Compound & Symmetry & System & Method & Result \\
\hline
Cr14Ge3Mo2O30 & P-31c & at 300 K & ML-r²SCAN+U & monoisotopic lattice thermal conductivity 17.0 W m⁻¹ K⁻¹ \\
TlAgZn$_2$O$_4$ & R$\bar{3}$m & at a temperature of 300 K & ML-r2SCAN & monoisotopic lattice thermal conductivity 9.5 W m⁻¹ K⁻¹ \\
Hf$_2$TeS$_3$ & C2/m & at a temperature of 300 K & ML-r²SCAN+rVV10 & monoisotopic lattice thermal conductivity 5.6 W m⁻¹ K⁻¹ \\
Ba$_2$LaTaO$_6$ & Fm$\bar{3}$m & at a temperature of 300 K & ML-r2SCAN & monoisotopic lattice thermal conductivity 1.72 W m⁻¹ K⁻¹ \\
MnFeO(BO$_3$) & Pnma & at a temperature of 300 K & ML-r²SCAN+U & monoisotopic lattice thermal conductivity 4.8 W m⁻¹ K⁻¹ \\
RbIn$_5$Se$_8$ & I$\bar{4}$m2 & temperature: 300 & ML-r²SCAN+rVV10 & isotope-pure κ$_{ph}$ at T = 300 K, averaged over directions (BTE, r2SCAN) 0.69 W m⁻¹ K⁻¹ \\
Sn13Te10Se3 & R3 & temperature: 300 & ML-r²SCAN+rVV10 & isotope-pure κ$_{ph}$ at T = 300 K, averaged over directions (BTE, r2SCAN) 0.87 W m⁻¹ K⁻¹ \\
Li$_8$PbCd$_3$Sn$_4$S$_{15}$ & Pm & temperature: 300 & ML-r2SCAN & isotope-pure κ$_{ph}$ at T = 300 K, averaged over directions (BTE, r2SCAN) 1.12 W m⁻¹ K⁻¹ \\
La$_2$Si$_2$O$_5$Te$_2$ & I4/mmm & at a temperature of 300 K & ML-r²SCAN+rVV10 & monoisotopic lattice thermal conductivity 4.2 W m⁻¹ K⁻¹ \\
Mg$_2$CdZn$_2$Te$_5$ & P$\bar{4}$2$_1$c & - & ML-r2SCAN & isotope-pure κ$_{ph}$ at T = 300 K, averaged over directions (BTE, r2SCAN) 5.9 W m⁻¹ K⁻¹ \\
YBi3Cr4O12 & Pm & at 300 K & ML-r²SCAN+U & monoisotopic lattice thermal conductivity 3.6 W m⁻¹ K⁻¹ \\
MgBi$_2$Se$_4$ & C2/m & temperature: 300 & ML-r²SCAN+rVV10 & isotope-pure κ$_{ph}$ at T = 300 K, averaged over directions (BTE, r2SCAN) 1.44 W m⁻¹ K⁻¹ \\